Estimates for ideal, clean interfaces

K(111) (Im-3m) on SrCl2(111) (Fm-3m)
functional: ML-r2SCAN+rVV10
remark: this method failed a lab check: work of separation
work of separation: 0.21 J/m²

Hf(10-11) (P63/mmc) on BaMg2Sb2(0001) (P-3m1)
functional: ML-r2SCAN+rVV10
remark: this method failed a lab check: work of separation
work of separation: 1.72 J/m²

Cmcm FeAl6(100) on P-4m2 InGaSb2(112) [zincblende (110)]
functional: ML-r2SCAN+rVV10
remark: this method failed a lab check: work of separation
work of separation: 1.24 J/m²

Bi(0001) (R-3m) on Nb2C(100) (Pnma)
functional: ML-r2SCAN+rVV10
work of separation: 2.09 J/m²

CoSi2(110) (Fm-3m) on CuAu(110) (P4/mmm)
functional: ML-r2SCAN+rVV10
work of separation: 2.98 J/m²

ScSb(100) (Fm-3m) on Mo2GaC(0001) (P63/mmc)
functional: ML-r2SCAN+rVV10
work of separation: 3 J/m²

Mo(110) (Im-3m) on TlBiS2(10-14) (R-3m)
functional: ML-r2SCAN+rVV10
remark: this method failed a lab check: work of separation
work of separation: 2.78 J/m²

RbDyS2(10-14) (R-3m) on AgAlTe2(110) (I-42d)
functional: ML-r2SCAN+rVV10
work of separation: 0.57 J/m²

GeO2(10-10) (P3121) on Sr4As2O(101) (I4/mmm)
functional: ML-r2SCAN+rVV10
work of separation: 2.24 J/m²

P63/mmc Hf(10-11) on R-3m NaScO2(0001)
functional: ML-r2SCAN+rVV10
remark: this method failed a lab check: work of separation
work of separation: 0.72 J/m²

Y2BiO2(103) (I4/mmm) on CrSBr(001) (Pmmn)
functional: ML-r2SCAN+rVV10
remark: this method failed a lab check: work of separation
work of separation: 0.4 J/m²

Fm-3m Au(111) on I4/mmm Ca2ZnN2(001)
functional: ML-r2SCAN+rVV10
remark: this method failed a lab check: work of separation
work of separation: 1.06 J/m²

SmRh(110) (Pm-3m) on SrMg(110) (Pm-3m)
functional: ML-r2SCAN+rVV10
work of separation: 1.71 J/m²

Si-terminated La2SiO5(010) covered by CoAl(110)
functional: ML-r2SCAN+rVV10
remark: this method failed a lab check: a work of adhesion's change between two substrates
work of separation: 0.9 J/m²

Ti-terminated Ti2AlN(0001) covered by Zr(0001)
functional: ML-r2SCAN+rVV10
remark: this method has passed no lab check, and failed one on pairs that react
work of separation: 4.1 J/m²

AlB2(10-11) (P6/mmm) on Cu(110) (Fm-3m)
functional: ML-r2SCAN+rVV10
work of separation: 2.83 J/m²